Estimates for ideal, clean interfaces

Compound; Functional; Remark; Work of separation [J/m²]
cubic CsCl(110)/trirutile Bi₂MgO₆(110); ML-predicted r²SCAN+rVV10; -; 0.6
Ce(111) on Ga2O3(100) (β-gallia structure); ML-predicted r²SCAN+rVV10; this method failed a lab check: a work of adhesion's change between two substrates; 1.53
P4/nmm HfSiS(001) on P4/nmm PbClF(001); ML-predicted r²SCAN+rVV10; this method failed a lab check: work of separation; 0.26
orthorhombic ScAlN₂(010) [wurtzite (10-10)]/orthorhombic RbO(001); ML-predicted r²SCAN+rVV10; -; 0.33
Pm-3m TmIn3(110) on Fm-3m Rh2P(110); ML-predicted r²SCAN+rVV10; -; 2.75
trigonal Ti₆O(0001)/hexagonal Ta₅N₆(0001); ML-predicted r²SCAN+rVV10; -; 3.15
bcc K(111)/hexagonal La(0001); ML-predicted r²SCAN+rVV10; -; 0.58
orthorhombic BaAg₂(121)/tetragonal ZnF₂(101); ML-predicted r²SCAN+rVV10; this method failed a lab check: work of separation; 1.31
MAX-phase Ti₂AlN(0001)/chalcopyrite ZnSnSb₂(110); ML-predicted r²SCAN+rVV10; this method failed a lab check: work of separation; 2.81
P63/mmc Nb2GaC(0001) on P63/mcm Zr5Al3C(0001); ML-predicted r²SCAN+rVV10; -; 4.25
tetragonal TaP(103)/bcc V(110); ML-predicted r²SCAN+rVV10; -; 4.54
hexagonal TaSi₂(0001)/ε-GaSe(0001); ML-predicted r²SCAN+rVV10; this method failed a lab check: work of separation; 0.56
P2/c GdTaO4(001) on Pnma NdGaO3(001); ML-predicted r²SCAN+rVV10; -; 2.12
tetragonal MnAl(001)/tetragonal InGaP₂(100) [zincblende (110)]; ML-predicted r²SCAN+rVV10; this method failed a lab check: work of separation; 2.36
cubic HoTl(111)/cubic VH₂(111); ML-predicted r²SCAN+rVV10; -; 1.93
fcc Pd(100)/tetragonal Rb₂CaH₄(001); ML-predicted r²SCAN+rVV10; this method failed a lab check: work of separation; 1.28
rhombohedral HgIn(101̄4)/zinc-blende ZnTe(110); ML-predicted r²SCAN+rVV10; this method failed a lab check: work of separation; 0.61
C2/c Pd5B2(100) on P63/mmc Zr(0001); ML-predicted r²SCAN+rVV10; -; 4.15
cubic NdSe(100)/chalcopyrite MgGeAs₂(110); ML-predicted r²SCAN+rVV10; this method failed a lab check: work of separation; 1.11
TiSi₂(010) [Fddd]/cubic YSe(100); ML-predicted r²SCAN+rVV10; -; 1.49
Cmce LaOS(110) on Pbam PbZrO3(011); ML-predicted r²SCAN+rVV10; -; 1.35
hexagonal TaS₂(0001)/cubic ZrN(100); ML-predicted r²SCAN+rVV10; -; 1.97
NbB(010)–Pd(111) interface; ML-predicted r²SCAN+rVV10; this method has passed no lab check, and failed one on pairs that react; 4.94
trigonal BaZnO₂(101̄0)/orthorhombic BaGeO₃(001); ML-predicted r²SCAN+rVV10; -; 1.13